# Values estimated by a neural network for materials that may not exist (not first-principles results)

ML-r2SCAN+rVV10 with HSE06 band edges run on monolayer SnS2 on AuAl2(111) (remark: this method failed a lab check) finished: electron Schottky barrier = 0.35 eV
ML-r2SCAN+rVV10 with HSE06 band edges run on ML MoSSe (S side down) in contact with PtTe (remark: this method failed a lab check) finished: electron Schottky barrier = 0.55 eV
ML-r2SCAN+rVV10 with HSE06 band edges run on ML ZrS2 in contact with Co(0001) (remark: this method failed a lab check) finished: electron Schottky barrier = 0.41 eV
ML-r2SCAN+rVV10 with HSE06 band edges run on ML BiOI in contact with W(110) (remark: this method failed a lab check) finished: electron Schottky barrier = -0.61 eV